A fitted model's guesses for real and hypothetical materials (not simulated directly):

According to ML-r²SCAN, ScAl3/Si(111), with In segregation has an interface energy E_int of 0.98 J/m². According to ML-r2SCAN+rVV10, orthorhombic Na2S5(110)/trigonal SiO2(01-11) (remark: this method failed a lab check) has a separation work of 0.71 J/m². According to ML-r2SCAN+U, As2BaMo4O16 (I-42m) (T/K = 300) has a κ_lat without phonon-isotope scattering of 1.86 W/mK. According to ML-r2SCAN+D4, CoHO (R-3m) has a predicted band gap of 1.00 eV. At the ML-r²SCAN level, the (001) surface of ScMoBi (Pnma) shows a WF of 3.76 eV. At the ML-r²SCAN level, a dilute Sn impurity in Zr (P6_3/mmc) shows an enthalpy of dissolution of the solute from its elemental form of -1.29 eV. At the ML-HSE06 level, interstitial O in Sc2Cr3O12 (Pbcn) (remark: further charges may be stable) shows an ε(0/-1) − E_v of 2.91 eV. At the ML-r2SCAN with HSE06 band edges level, a native sulfur interstitial (S_i) in In2RbS4V (Ama2) (remark: further charges may be stable) shows an ε(0/-1) − E_v of 1.37 eV. According to ML-r2SCAN+rVV10 with HSE06 band edges, hexagonal AlB2(10-11)/orthorhombic PdP2O6(010), fit 2 (remark: this method failed a lab check) has an electron Schottky barrier of 2.13 eV. According to ML-HSE06, CsO5OsSr2 (Immm) has a predicted band gap of 2.49 eV. According to ML-r2SCAN+rVV10, amorphous Nb0.23Si0.77 (density 2.537 g/cm³) (remark: a learned potential made the glass) has a ΔE_f of 0.11 eV/atom. According to ML-r2SCAN+rVV10, Ag2S3Te (Cmc2_1) has a shear elastic modulus of 9.3 GPa. According to ML-r²SCAN, crystalline PdAu on amorphous ZrO2 (remark: a learned potential made the glass; this method failed a lab check) has a Φ_m,eff of 5.11 eV. At the ML-GW (G0W0@r2SCAN) level, Ac2AuRb3S4 (R-3m) shows a predicted band gap of 3.61 eV. According to ML-HSE06, KNaAlF6 (C2) has a predicted band gap of 3.14 eV. According to ML-r2SCAN+rVV10, fcc Cu(111)/SbCl3(0001) [R-3] (remark: this method failed a lab check) has a separation work of 0.37 J/m². According to ML-HSE06, O8TeZr3 (P1) has a predicted band gap of 4.16 eV. According to ML-r²SCAN, C2Y2Zr (Pnnm) has a shear elastic modulus of 69 GPa. At the ML-r²SCAN level, CoLuSi (Pnma) shows a predicted band gap of 0.00 eV. According to ML-r2SCAN+rVV10, (UO2)2(Ge2O4)(OH)2·2H2O (P-1) (remark: without LO-TO splitting) has an ω_max(Γ) of 3714 1/cm. At the ML-r2SCAN, quasi-harmonic to first order level, AlGa3Ge2Ta6 (Cm) shows a mean linear thermal expansion coefficient at 300 K from r2SCAN of 7.6 ×10⁻⁶ K⁻¹. According to ML-r²SCAN, As3NiSr2Zn2 (P31m) has a shear elastic modulus of 35.0 GPa. At the ML-r2SCAN+rVV10 level, AgIn4BTe8 (P-42m) (at 300 K) shows a κ_lat without phonon-isotope scattering of 1.53 W/mK. According to ML-r2SCAN+rVV10 with HSE06 band edges, the hexagonal WSe2(0001)/orthorhombic CdP2(110) heterointerface, fit 3 has a barrier height for holes going from WSe2 to CdP2 of -0.26 eV. At the ML-r2SCAN+rVV10 level, Tl(0001) deposited on FeSi-type CoSi(110) (remark: this method failed a lab check) shows an ideal work of separation (W_sep) of 1.30 J/m². At the ML-r2SCAN+rVV10 with HSE06 band edges level, Pd(111) deposited on lithiophosphate-type Li3PO4(110) shows an electron Schottky barrier of 5.18 eV. At the ML-r²SCAN level, an amorphous SiO2/HfO2 gate stack with 75% Te–25% Pa oxide dipole layer (remark: a learned potential made the glass; this method failed a lab check; the HfO2 is largely crystalline) shows a V_th shift of -0.770 V. At the ML-HSE06 + spin-orbit coupling level, the junction between SiGe (87.5% Ge) and Ge, pseudomorphic on Si0.875Sn0.125(110) (remark: this method failed a lab check) shows a barrier height for electrons going from Si0.125Ge0.875 to Ge of -0.02 eV. At the ML-r²SCAN level, ZrNi2Si2/BeTe(110) shows an interface energy E_int of 1.23 J/m². According to ML-r2SCAN+rVV10, amorphous B0.61Al0.24Ge0.15O1.575 (remark: a learned potential made the glass) has a ΔE_f of -2.52 eV/atom. At the ML-r2SCAN+rVV10 level, amorphous Ge0.38As0.06Se0.56 (remark: a learned potential made the glass) shows a Young modulus of 22.8 GPa.